In0.5625Ga0.4375As0.125P0.875–InAlP (In content 6.25%) heterointerface, pseudomorphic on GaP(001); ML-HSE06+SOC (remark: this method failed a lab check); CBO (In0.0625Al0.9375P relative to In0.5625Ga0.4375As0.125P0.875): -0.31 eV
InGaP (In content 56.25%)–Hg0.25Cd0.125Mg0.625S heterointerface, pseudomorphic on ZnSe(001); ML-HSE06+SOC (remark: this method failed a lab check); VBO (In0.5625Ga0.4375P relative to Hg0.25Cd0.125Mg0.625S): 1.18 eV